A fitted model's guesses for known or invented materials (not calculations).

SrAl2ThO6 (I-42m) by ML-r²SCAN => static dielectric constant ε_0 23.9